All results below come from a machine-learned surrogate that estimates what the named method would give; none is a calculation or measurement. Some random noise has been added.

[ML-predicted r2SCAN] The relaxed work of separation (impurity left on the energetically preferred surface) for the Mo(110)/tetragonal zirconia-type ZrO2(101) interface with F at a coverage of 1/2 ML (remark: not checked against measurements) is 1.4 J/m2.
Next is the Os(0001)/Co2Si-type Ni2Si(210) stack with a sheet density of 5.6e14 Zr atoms per cm² between the layers (remark: this method has passed no lab check, and failed one on pairs that react), where ML-predicted r2SCAN+rVV10 puts the relaxed work of adhesion at about 3.6 J/m².
[ML-predicted r2SCAN] The relaxed adhesion energy (work per area to split the interface, minimized over which surface keeps the impurity) for W(110) in contact with NaF(001) (rock salt structure) across an interface containing 7.2e14 atoms/cm² of F (remark: not checked against measurements) is 0.47 J/m2.
In this work, the relaxed separation energy per unit area for Rh(111) on IrO2(101) (rutile structure) with 6.1e14 atoms/cm² of Cl where the two meet (remark: not checked against measurements) at the ML-predicted r2SCAN level is 0.2 J/m2.
For the work of separation after relaxation of HfN(001) (rock salt structure) coated with In(101), with 7.1 atoms of S per square nanometre at the boundary (remark: not checked against measurements), ML-predicted r2SCAN yields about 0.72 J/m2.
With exchange and correlation described by ML-predicted r2SCAN+rVV10, the interfacial work of separation (both surfaces relaxed, impurity retained by the one that binds it more strongly) for Co(0001) on rock salt-type TiC(110) with N at a dose of 5.7e14 cm^-2 trapped beneath the film (remark: this method has passed no lab check, and failed one on pairs that react) is 3.5 J/m².
Next is a film of Ag(111) on Ti-ended 211 MAX-type Ti2AlC(0001) with a sheet density of 7.8e14 Cl atoms per cm² at the interface (remark: this method has passed no lab check, and failed one on pairs that react), where ML-predicted r2SCAN+rVV10 puts the relaxed interfacial work of separation at about 0.46 J/m².
The interfacial work of separation (both surfaces relaxed, impurity retained by the one that binds it more strongly) obtained with ML-predicted r2SCAN+rVV10 for Sn(100) on SrO(110) (rock salt structure) with 5.4e14 P atoms per square centimetre between them (remark: this method failed a lab check: a work of adhesion's change between two substrates) is 1.07 J/m².
Modelling TiN(001) bonded to Ru-ended caesium chloride-type RuSi(111) with 5.5 atoms/nm² of F in between (remark: this method has passed no lab check, and failed one on pairs that react) with ML-predicted r2SCAN+rVV10, one finds that the separation energy per unit area (after relaxation, impurity kept on the side that minimizes the energy) is 0.84 J/m2.
For the Ga(010)/CoSi(001) (FeSi structure) boundary decorated with Cl at a coverage of 3/4 ML (remark: this method has passed no lab check, and failed one on pairs that react), ML-predicted r2SCAN+rVV10 gives the relaxed work of separation (cost per unit area of detaching the film, with the impurity on the more favourable face) as 1.1 J/m².
ML-predicted r2SCAN puts the relaxed separation work for the Ir(111)/corundum-type Al2O3(01-12) interface with 2.1e14 atoms/cm² of O (remark: not checked against measurements) at about 0.6 J/m2.
[ML-predicted r2SCAN] The interfacial work of separation (both surfaces relaxed, impurity retained by the one that binds it more strongly) for Rh(111) on YF3(010) (β-YF3 structure) with 3.6e14 atoms/cm² of C between them (remark: not checked against measurements) is about 0.1 J/m².
Turning to rock salt-type NaCl(110) covered first with 1.8 H atoms per square nanometre and then with Pb(111) (remark: not checked against measurements), the ML-predicted r2SCAN work of adhesion (energy per area to part the interface into relaxed surfaces, leaving the impurity where the energy is lower) amounts to 0.1 J/m2.
Result for the CuAu(101)/rock salt-type NaF(001) junction incorporating 6.4e14 Cl atoms per square centimetre (remark: this method failed a lab check: a work of adhesion's change between two substrates), ML-predicted r2SCAN+rVV10 level, relaxed work of separation (cost per unit area of detaching the film, with the impurity on the more favourable face): 0.5 J/m².
